Rough figures, taken from calculations and perturbed at random

At the approximate r2SCAN level, O atom at an interstitial site in Ni (fcc) shows a kinetic barrier to long-range diffusion (in all three dimensions) of 0.94 eV.